{"compound": "Tl4RbBr2I3", "space_group": "Immm", "method": "ML-r2SCAN+rVV10", "energy offset between the first and second valence bands [eV]": 0.226}